Estimated by a model fitted to DFT

ML-predicted r²SCAN+rVV10 gives monoclinic TaAs2(10-1) covered by bct In(101) a W_sep of 1.15 J m⁻².
ML-predicted r²SCAN+rVV10 gives hexagonal TaS2(0001) covered by MAX-phase V2GaC(0001) a W_sep of 3.26 J m⁻².
ML-predicted r²SCAN+rVV10 predicts that Fm-3m Ag(111) on Pnma TlAgTe(001) (remark: this method failed a lab check: work of separation) has a W_sep of 1.14 J m⁻².
ML-predicted r²SCAN+rVV10 predicts that A15 W(100) covered by orthorhombic Nb2B3(010) has a W_sep of 5.02 J m⁻².